Estimates, from a fitted model

In what follows, the ML-estimated specific electrical resistance of TbY2 is taken as 82 μΩ cm.